Machine-learning estimates for possibly hypothetical materials (not simulated directly):

ML-r2SCAN run on Pt6ScZn5 (Cmmm) finished: interband ε2 (0.75 eV) = 29
ML-r2SCAN run on NiMnN2 (I-42d) finished: lowest plasma frequency = 2.4 eV
ML-r2SCAN run on AgC2Cu2Ta (P6_3/mmc) finished: magnetisation = 0.02 T
ML-r2SCAN run on As4Cu3LiSr2 (P-4m2) finished: interband ε2 (0.75 eV) = 17
ML-r2SCAN run on Mg4YZn (Amm2) finished: reflectance (633 nm) = 71 %
ML-r2SCAN+U run on C2CoFeO6 (P-1), at 300 K finished: four phonon percent of heat carrying phonons scattering = 9
ML-r2SCAN run on Ba2O8P2Zn (P2_1/c), neutral O vacancy, O-rich finished: unrelaxed formation energy = 5 eV
ML-r2SCAN run on Ni6Sc5Y (Cmmm) finished: unscreened plasma energy of free electrons = 5.7 eV
ML-r2SCAN run on O6SnTe2 (C2/c) finished: elastic constant (C11) = 77 GPa
ML-r2SCAN run on Ag2AuNi6 (Fmmm) finished: width of hyperbolic range = 0.00 eV
ML-r2SCAN run on Ca3O12RaTe4 (Pm), at 300 K finished: lattice thermal conductivity in 100 nm grains = 0.8 W/(m K)
ML-r2SCAN, of the electrons alone, at long wavelengths run on CuSbSe5Zr2 (Pnma) finished: refractive index = 3.8
ML-r2SCAN+rVV10 run on P4/nmm LaSF(001) on Ia-3 Lu2O3(100) finished: interface dipole = 1.1 eV
ML-r2SCAN run on CuInPdPt (F-43m) finished: wavelength (dip in reflectance) = 486 nm
ML-HSE06 run on AgSnF3 (R3c) finished: estimated least direct gap with spin-orbit coupling = 4.1 eV
ML-r2SCAN run on GaLiNa2O14P4 (Pc), at 300 K finished: four phonon percent of heat carrying phonons scattering = 23